Compound & Functional & Remark & Result \\
\hline
PbHf0.75Ti0.25O3/PbZr0.5Sn0.5O3 on Y0.5Bi0.5Ga0.75Lu0.25O3(001) & an ML model of a dielectric-dependent hybrid+SOC & this method failed a lab check & barrier height for electrons going from PbHf0.75Ti0.25O3 to PbZr0.5Sn0.5O3 -0.05 eV \\
monolayer MoSSe (S side down) on RuAl(110) & ML-r2SCAN+rVV10 with HSE06 band edges & this method failed a lab check & electron barrier height 0.67 eV \\